Al0.6875In0.3125Sb/Al0.75In0.25As interface (substrate: GaSb(001)) by ML-HSE06 + spin-orbit coupling (remark: this method failed a lab check) => ΔEc (In0.25Al0.75As relative to In0.3125Al0.6875Sb) -0.52 eV
La8MgTe4 in I4/m by ML-r²SCAN+rVV10 => bulk modulus 46.2 GPa
SnHf2BeC2 in Pmc21, #26, (120) surface by ML-DFT-r2SCAN => work function Φ 3.82 eV
CoAl(110) on SrF2(110) by ML-r²SCAN+rVV10 with HSE06 band edges => n-type Schottky barrier height 3.42 eV
film of Al(100) on NbO(110) by ML-r²SCAN+rVV10 (remark: this method failed a lab check) => work of separation 2.14 J/m2
β-Al0.5In0.25Ga1.25O3/β-Al1.5In0.25Ga0.25O3 interface (substrate: β-AlGaO3(010)) by an ML model of a dielectric-dependent hybrid + spin-orbit coupling (remark: this method failed a lab check) => ΔEv (β-Al0.5In0.25Ga1.25O3 relative to β-Al1.5In0.25Ga0.25O3) 0.34 eV
CoCa4O6 in R-3c, #167 by ML-r²SCAN+U (remark: without LO-TO splitting) => highest phonon wavenumber at q = 0 (without LO–TO splitting) 585 1/cm
In6PdCa2 in P-3m1, #164 by ML-DFT-r2SCAN => estimated bandgap 0.00 eV
CuNaRbP in Pmmn, #59, Tm_Na by ML-r²SCAN with HSE06 band edges (remark: further charges may be stable; 4f levels left out) => (+1/0) defect level above the top of the valence band 1.31 eV
CaTaN2 in R-3m by ML-DFT-PBEsol => electron-phonon resistivity at 300 K 42.2 μΩ·cm
Ag2GeS3 in Pnnm, #58 by ML-r²SCANh (remark: without LO-TO splitting) => highest phonon wavenumber at q = 0 (without LO–TO splitting) 437 1/cm
MgLi5NaTe4 in C2/c, #15 by ML-DFT-r2SCAN => shear modulus μ 13.7 GPa